Estimated by a model fitted to DFT

At the ML-predicted r²SCAN+rVV10 level, a hexagonal Ti3SiC2(0001)/monoclinic Ni3Sn4(20-1) stack shows a separation work of 3.6 J/m².